We used a machine-learned model to estimate what the named method would give for every value below; these are not calculations or measurements. Some random noise has been added.

In this work, the pair stabilization energy (energy saved by combining two neutral defects into a neutral complex) for Ru occupying one Si site and Ba on the Ge sublattice in adjacent positions in the SiGe, ordered as zinc blende (the real alloy is random) lattice at the estimated HSE06 level is 2.0 eV.
Method: estimated HSE06; property: pairwise binding energy; structure: the Se-on-Si substitution and S substituting for Si in adjacent positions in the SiGe, ordered as zinc blende (the real alloy is random) lattice (remark: all defects neutral); value: 0.6 eV.
What does estimated HSE06 give for the defect-defect binding energy of Ge with one Ba atom in place of a host Ge atom sitting right next to substitutional Ag (remark: all defects neutral)? about 1.73 eV.
The estimated HSE06 pair binding energy (neutral charge states, negative if unbound) for Ca on a host lattice site directly beside the H-on-Ge substitution in Ge (Fd-3m) is 2.5 eV.
According to estimated HSE06, the defect-pair binding energy (all species neutral, positive for attraction) for one Sc atom in place of a host Si atom in the first coordination shell of Au at a site normally held by Si in silicon equals 1.47 eV.
The estimated HSE06 functional places the neutral-pair binding energy for the 1NN complex of one Li atom in place of a host Ge atom with one Cr atom in place of a host Ge atom in SiGe (F-43m) at 1.2 eV.
Going by estimated HSE06, the total vacancy-dopant binding energy for the Bi3PV complex in germanium (remark: all defects neutral) should be 6.28 eV.
